Estimates for ideal, clean interfaces

Compound	Theory	Remark	Work of separation [J/m²]
Pca21 ZrO2(110) on Ama2 Sr2SnS4(010)	ML-estimated r²SCAN+rVV10	-	1.25
Pnma Co2Si(100) on P3121 GeO2(01-11)	ML-estimated r²SCAN+rVV10	this method failed a lab check: work of separation	2.55
cubic LiI(110) with a MoSi2-type TaNi2(112) overlayer	ML-estimated r²SCAN+rVV10	this method failed a lab check: work of separation	0.88
tetragonal BaO2(110) with a monoclinic Sr2Ru3O10(100) overlayer	ML-estimated r²SCAN+rVV10	this method failed a lab check: work of separation	1.01
Fm-3m ZrN(100) on P6/mmm YB2(11-20)	ML-estimated r²SCAN+rVV10	-	2.03
cubic V3Si(100) with a hexagonal Zr(0001) overlayer	ML-estimated r²SCAN+rVV10	-	4.12
P4/mmm CoPt(001) on Pm-3m VIr3(111)	ML-estimated r²SCAN+rVV10	-	4.99
Re(0001)/β-silicon nitride-type Si3N4(10−10) stack	ML-estimated r²SCAN+rVV10	this method failed its lab check	2.7
tetragonal MgF2(110) with a cubic LaZn(110) overlayer	ML-estimated r²SCAN+rVV10	this method failed a lab check: work of separation	0.77
monoclinic Gd3BiO3(100) with an orthorhombic BaZnOS(010) overlayer	ML-estimated r²SCAN+rVV10	-	1.07
hexagonal K3Sb(0001) with an orthorhombic AlGaN2(010) [wurtzite (10-10)] overlayer	ML-estimated r²SCAN+rVV10	-	1.12
I4/mmm Pr2O2Te(101) on R-3m CuInO2(01-12)	ML-estimated r²SCAN+rVV10	-	0.98